Estimated by a model fitted to DFT

With ML-predicted HSE06, we obtain for an extra C atom between lattice sites immediately neighbouring Sr occupying one Be site in wurtzite BeO an energy released by the reaction Sr_Be(0) + C_i(+2) → Sr_Be–C_i(+2) of 0.94 eV.
Calculations on an extra N atom between lattice sites directly beside a single Be atom replacing Hf in monoclinic HfO2 (P21/c) with surrogate HSE06 yield an energy gain upon Be_Hf(-2) + N_i(-3) → Be_Hf–N_i(-5) of -0.75 eV.
With estimated HSE06, we obtain for a nearest-neighbor pair of tin in place of one gallium atom and a nitrogen atom occupying an oxygen site in β-Ga2O3 (remark: shallow levels aren't counted) a ε(+5/+2) above the valence band maximum of 0.55 eV.
Calculations on Na_i [+1] in MgO (Fm-3m) (rock-salt) with ML-r2SCAN yield a migration barrier of 1.07 eV.
Calculations on the Li interstitial adjacent to one H atom in an interstitial position in beta-Si3N4 with estimated HSE06 (remark: shallow levels aren't counted) yield a transition level above valence band (0/-2) of 5.43 eV.
Calculations on the nearest-neighbour configuration of a single Li interstitial and an interstitial C atom in wurtzite ZnO with ML-estimated HSE06 yield a binding energy (positive if they attract) (between neutral defects) of 0.42 eV.
Calculations on Mo on Si's site next to interstitial N in 4H-SiC with ML-HSE06 yield a binding energy, neutral complex from neutral partners of 1.44 eV.
With ML-predicted HSE06, we obtain for the first-neighbour pair formed by P at a site normally held by N and Ge at a site normally held by B in BN (F-43m) (remark: shallow levels aren't counted) a transition level above valence band (+1/-1) of 4.98 eV.
Calculations on Y occupying one Ga site paired with As substituting for Ga at nearest-neighbour distance in zinc-blende GaP with ML-estimated HSE06 yield a binding energy associated with As_Ga(0) + Y_Ga(0) → As_Ga–Y_Ga(0) of 0.26 eV.
With surrogate HSE06, we obtain for the Mg_Al-W_Al complex in wurtzite AlN (remark: shallow levels aren't counted) a +1/0 level below the conduction band minimum of 2.62 eV.
With surrogate HSE06, we obtain for Be occupying one W site directly beside one Ti atom in place of a host W atom in bulk 2H-WS2 an energy lowering upon pairing, Be_W(0) + Ti_W(-1) → Be_W–Ti_W(-1) of 0.69 eV.
Calculations on Y(Ti) diffusing via V(Ti) carrying total charge -5 in TiO2 (P42/mnm) (rutile) with estimated r2SCAN yield a migration barrier of 2.04 eV.
Calculations on Re in interstitial configuration carrying total charge 0 in HfSiO4 (zircon-type) with ML-estimated r2SCAN yield a migration enthalpy of 1.3 eV.
With estimated r2SCAN, we obtain for Sn on interstitial sites [+2] in cuprite Cu2O a migration barrier of 0.77 eV.
Calculations on an extra Be atom between lattice sites with a single La atom replacing Mo as its nearest neighbour in bulk 2H-MoS2 with ML-HSE06 (remark: shallow levels aren't counted) yield a ε(+1/0) referenced to the valence band edge of 1.44 eV.
With ML-HSE06, we obtain for W occupying one Si site directly beside one Ge atom in place of a host Si atom in Si-I (remark: shallow levels aren't counted) a position of the +1/0 level above the VBM of 0.97 eV.
Calculations on Si on interstitial sites, q = 0 in BAs (zinc-blende) with ML-predicted r2SCAN yield a migration barrier of 1.19 eV.
With estimated HSE06, we obtain for the Ga vacancy paired with a N interstitial in wurtzite GaN a binding energy of the +2 complex of 3.9 eV.
Calculations on migration of the vanadium interstitial in tetragonal SnO (doubly positive) with ML-estimated r2SCAN yield a migration barrier of 1.01 eV.
Calculations on Al on the Si site next to a Si interstitial in α-quartz SiO2 with surrogate HSE06 yield an energy lowering upon pairing, Al_Si(0) + Si_i(+2) → Al_Si–Si_i(+2) of 1.95 eV.
With ML-estimated HSE06, we obtain for the nearest-neighbour configuration of the P_Al substitutional defect and the Cr interstitial in alpha-Al2O3 (R-3c) an energy lowering upon pairing, P_Al(-2) + Cr_i(0) → P_Al–Cr_i(-2) of 2.56 eV.
With ML-HSE06, we obtain for one N atom in an interstitial position and a single N interstitial side by side in fluorite CaF2 a binding energy (positive if they attract) (N_i(+1) + N_i(+1) → N_i–N_i(+2)) of 1.21 eV.
Calculations on Nb interstitial in charge state 0 in diamond with ML-HSE06 yield a kinetic barrier to long-range diffusion of 2.83 eV.
With ML-predicted r2SCAN, we obtain for the F_As–V_As complex, q = +3 in In0.5Ga0.5As, with In and Ga in alternate (001) planes (the real alloy is mostly random) a migration barrier of 2.12 eV.